In place of calculations or measurements, all entries below give a machine-learned model's estimate of what the named method would yield. Some random noise has been added.

ML-estimated HSE06 | one F atom in place of a host Se atom immediately neighbouring the Sc adatom in monolayer MoSe2 | pair stabilization energy (energy saved by combining two neutral defects into a neutral complex) | 3.95 eV
If you need the pair stabilization energy (energy saved by combining two neutral defects into a neutral complex) for the Si vacancy with the Ni_i defect as its nearest neighbour in SiGe, ML-estimated HSE06 gives 3.03 eV.
Here the defect-defect binding energy for Ti at a site normally held by Ge adjacent to a single Ta interstitial in germanium (remark: all defects neutral) is given by ML-estimated HSE06 as 1.88 eV.
The ML-estimated HSE06 number for the total binding energy (fully separated minus clustered, neutral charge states throughout) of a cluster of three Sb and one As substituted next to a vacancy in germanium is 6.32 eV.
As for the Au(001)/O-ended PtCoO2(0001) (delafossite structure) stack with 7.3e14 Cl atoms per square centimetre between the layers (remark: not checked against measurements), the film-substrate work of separation (including relaxation, with the impurity remaining on the surface where it is more stable) with ML-estimated r2SCAN comes out at 0.03 J/m².
Modelling the Au(001)/Si-ended FeSi-type CoSi(111) interface after the addition of B at an areal density of 3.8 nm^-2 (remark: not checked against measurements) with ML-estimated r2SCAN, one finds that the relaxed film-substrate work of separation is 2.4 J/m².
If you need the neutral binding energy (referenced to the two isolated neutral defects, positive if pairing is favoured) for the 1NN complex of Nb at an interstitial site with an interstitial Pt atom in hafnon, HfSiO4, ML-estimated HSE06 gives 1.85 eV.
The ML-estimated r2SCAN work of separation for Sr(111) bonded to Ta2C(01-11) (anti-CdI2 structure) with P at 9.3 atoms per nm² in between (remark: not checked against measurements) is 2.08 J/m2.
What does ML-estimated r2SCAN+rVV10 give for the relaxed work of separation (cost per unit area of detaching the film, with the impurity on the more favourable face) of the NiAl(110)/Si-ended CoSi(111) (FeSi structure) interface after the addition of an amount of O equivalent to 0.45 ML (remark: this method has passed no lab check, and failed one on pairs that react)? 1.5 J/m2.
